Machine-learning estimates, not calculations

{"formula": "m-HfO2", "case": "Be–Mn complex (Be_i–Mn_i)", "xc": "surrogate DFT-HSE06", "remark": "shallow levels aren't counted", "transition level above valence band (+6/+5) [eV]": 1.11}